Compound; Symmetry; System; Theory; Remark; Result
P213 CoSi(110) on P63/mmc MoSe2(0001); -; -; ML-r2SCAN+rVV10; this method failed a lab check; work of separation (WoS) 0.51 J/m²
As2 Sr9 Te6; P3̄m1, no. 164; (0001) face; ML-r2SCAN+rVV10; -; surface energy σ 0.55 J/m²
Ca4 Ge3 O10; Fmm2, no. 42; Pd dopant on a Ge site, optimal growth conditions for forming the defect; ML-r2SCAN with HSE06 band edges; further charges may be stable; formation energy for E_F in the middle of the band gap 0.83 eV
Ca4Sb2O9; P-3c1; (0001) surface, from the bulk band edges; ML-r2SCAN meta-GGA; -; ionisation energy 4.05 eV
B1 F9 Sc2; P3̄m1, no. 164; -; ML-HSE06 hybrid DFT; -; predicted band gap E_g 8.58 eV
YGa₆/AlGaN₂(0001̄); -; -; ML-r2SCAN with HSE06 band edges; this method failed a lab check; electron Schottky barrier 1.82 eV
GeCl4; P21/c; -; ML-r2SCAN+rVV10; -; predicted band gap E_g 4.63 eV
As3 Ba3 Nb1 O1; Pnma, no. 62; evaluated at temperature T = 300 K; ML-r2SCAN+rVV10; -; monoisotopic lattice thermal conductivity 2.13 W/(m K)